crystal  symmetry  case  method  ionisation energy [eV]
monoclinic Gd2ZrO5  C2/m, No. 12  (1 0 0) face  ML-r²SCAN  5.73